{"formula": "In₀.₆₂₅Al₀.₂₅Ga₀.₁₂₅P/AlAs heterojunction grown on Zn₀.₆₂₅Cd₀.₃₇₅Se(001)", "xc": "ML-HSE06 + SOC", "remark": "this method failed a lab check", "hole barrier from the first layer into the second [eV]": -0.1}
{"formula": "In₀.₆₂₅Ga₀.₃₇₅As₀.₁₂₅P₀.₈₇₅/Al₀.₅₆₂₅Ga₀.₄₃₇₅As₀.₄₃₇₅Sb₀.₅₆₂₅ heterojunction grown on In₀.₈₁₂₅Ga₀.₁₈₇₅P(001)", "xc": "ML-HSE06 + SOC", "remark": "this method failed a lab check", "electron barrier from the first layer into the second [eV]": 0.6}
{"formula": "rhombohedral EuGd₃Po₄F₄", "sg": "R3̄", "case": "(011̄2)-oriented surface, from the bulk band edges", "xc": "ML-r²SCAN", "ionization potential [eV]": 4.1}
{"formula": "monoclinic Cu₃Y₂CoO₆", "sg": "C2/m", "xc": "ML-r2SCAN+U", "hole mass [m_e]": 4}